Values estimated by a neural network for possibly hypothetical materials (not calculations).

When CaNbPd6 [P4/mmm, No. 123] is calculated with ML-r2SCAN meta-GGA, the cohesive energy is 4.64 eV/atom. We ran ML-r2SCAN meta-GGA on IrPt2Si4 [R-3m, No. 166] and found that its cohesive energy is 5.87 eV/atom. We ran ML-r2SCAN meta-GGA on Sc3Al2Ga2 [Immm, No. 71] and found that its cohesive energy is 4.12 eV/atom. When Pd8RuAs2 [Immm, No. 71] is calculated with ML-r2SCAN meta-GGA, the cohesive energy is 4.25 eV/atom. We ran ML-r2SCAN+rVV10 on K2NaIrCl6 [I4/m, No. 87] and found that its cohesive energy is 3.49 eV/atom. When YNi5Sb2 [Immm, No. 71] is calculated with ML-r2SCAN meta-GGA, the cohesive energy is 4.36 eV/atom. When Ti3Rh5B2 [P4/mbm, No. 127] is calculated with ML-r2SCAN meta-GGA, the cohesive energy is 6.15 eV/atom. When Na2InGa4CuAs3P3 [Ibam] is calculated with ML-r2SCAN+rVV10, the cohesive energy is 3.35 eV/atom. When YMg3P3 [P21/c] is calculated with ML-r2SCAN meta-GGA, the cohesive energy is 3.85 eV/atom. We ran ML-r2SCAN meta-GGA on CuCoW2O8 [P-1] and found that its cohesive energy is 5.78 eV/atom. When K2ScPbTe4 [P2/m, No. 10] is calculated with ML-r2SCAN+rVV10, the cohesive energy is 3.41 eV/atom. We ran ML-r2SCAN meta-GGA on Li2Mn3N3 [P1, No. 1] and found that its cohesive energy is 3.95 eV/atom. When ordered Zn0.875Cd0.125Se [F-43m, No. 216] is calculated with ML-r2SCAN+rVV10, the cohesive energy is 2.94 eV/atom. When Mg9Ga8Ni12Pt3 [P4/mmm, No. 123] is calculated with ML-r2SCAN meta-GGA, the cohesive energy is 3.87 eV/atom. We ran ML-r2SCAN meta-GGA on La6Sc2NbPd6 [Cmcm, No. 63] and found that its cohesive energy is 4.79 eV/atom. We ran ML-r2SCAN meta-GGA on Hf2NbCu6 [P6/mmm] and found that its cohesive energy is 4.85 eV/atom. When Sr3Mn2O6 [R-3c, No. 167] is calculated with ML-r2SCAN meta-GGA, the cohesive energy is 5.35 eV/atom. When Cs2ZnPt2O6 [C2/m, No. 12] is calculated with ML-r2SCAN meta-GGA, the cohesive energy is 3.94 eV/atom. We ran ML-r2SCAN meta-GGA on ordered Sr0.5Ca0.5Mg2As2 [P2_1, No. 4] and found that its cohesive energy is 3.29 eV/atom. When Mg11InHgAs5Se6 [P-1] is calculated with ML-r2SCAN+rVV10, the cohesive energy is 3.31 eV/atom. When Hf4PdCu [Cmmm, No. 65] is calculated with ML-r2SCAN meta-GGA, the cohesive energy is 5.94 eV/atom. When CuSrNpTe3 [Cmcm, No. 63] is calculated with ML-r2SCAN+rVV10, the cohesive energy is 4.33 eV/atom. When Ge8C2Bi3 [C2/m, No. 12] is calculated with ML-r2SCAN meta-GGA, the cohesive energy is 3.90 eV/atom. When Y8Si2SbAs2S4 [P2/m] is calculated with ML-r2SCAN+rVV10, the cohesive energy is 5.69 eV/atom.